ML estimates for materials that may not exist (not calculations):

[ML-r2SCAN+rVV10] Ti2TeSe3 (Pm): ω_p = 1.60 eV
[ML-r2SCAN] film of Ca on AlGaN2(000-1): interface energy E_int = -0.05 J/m^2
[ML-r2SCAN with HSE06's shift] melt-quenched amorphous indium-antimony-tellurium-selenium (9 at.% In, 3 at.% Sb, 67 at.% Te and 21 at.% Se) (remark: a learned potential made the glass; this method failed a lab check): predicted Tauc-plot optical bandgap = 0.62 eV
[ML-r2SCAN] amorphous iron-sodium-niobium (56 at.% Fe, 23 at.% Na and 21 at.% Nb) (remark: a learned potential made the glass): formation energy per atom = 0.32 eV per atom